Predictions of a model fitted to DFT for possibly hypothetical materials (not first-principles results):

Calculations on PtSc2ZrO6 (#65) with ML-r2SCAN yield a bulk modulus K of 199 GPa.
With ML-HSE06 + spin-orbit coupling, we obtain for InGaAs (In content 62.5%)/AlSb, (001) orientation, at the in-plane lattice constant of GaP (remark: this method failed a lab check) a valence band offset ΔEv (positive if lower in AlSb) of -0.5 eV.
Calculations on SnPbO2 (#12) with ML-r2SCAN yield an enthalpy of formation of -1.3 eV atom⁻¹.
With ML-r2SCAN+rVV10, we obtain for ordered BaSnSb1.5P0.5 (#5) a bulk modulus K of 32 GPa.
With ML-HSE06 + spin-orbit coupling, we obtain for GaAs0.8125P0.1875/GaAs on AlP(001) (remark: this method failed a lab check) a valence band offset ΔEv (positive if lower in GaAs) of -0.1 eV.
Calculations on an oxygen vacancy defect (VO) in La2ZnRuO6 (#14) with ML-HSE06 (remark: further charges may be stable) yield a (0/-) level relative to the valence band maximum of 1.6 eV.
Calculations on In0.3125Ga0.6875As0.3125Sb0.6875/In0.3125Ga0.6875As0.25Sb0.75, (001) orientation, at the in-plane lattice constant of InSb with ML-HSE06 + spin-orbit coupling (remark: this method failed a lab check) yield a conduction band offset ΔEc (positive if lower in In0.3125Ga0.6875As0.3125Sb0.6875) of 0.1 eV.
Calculations on K3Li3C3Cl2 (#12) with ML-r2SCAN yield a modulus of elasticity in shear of 13 GPa.